Estimates, from a fitted model

# ML-estimated highest zone-center phonon frequency [cm-1]; ML-estimated thermal conductivity λ [W/(m K)]
InN2: 1085 28.6
rhombohedral HgLi4As2 (R-3m): 378 2.06
Tl2Te0.94Pd0.06Cl6: 302 0.51
K0.099Cs0.011H0.15MnO2.05: 1026 3.46
TiFeBi0.8Sm0.2CoO6: 720 2.14
FeLa4Se10As2: 255 0.88
PbLi2O2: 653 2.37
Ag2ZnGeSe4: 273 0.59
InLiRb2Cl6: 320 0.81
Na4Ge5O12: 896 4.53
NdSeF: 296 2.82
AgNaN2: 1389 3.44
FeGeTe3: 282 1.66
Ti1.94Zr0.06O3: 683 4.08
europous sulfate (EuSO4): 1080 4.22
AlBaN5: 1853 2.79